Neural-network predictions for possibly hypothetical materials (not calculations)

1. SrCa<sub>2</sub>MgF<sub>8</sub>(001) surface (P2/m): ML-DFT (r2SCAN) surface energy per unit area 0.51 J/m²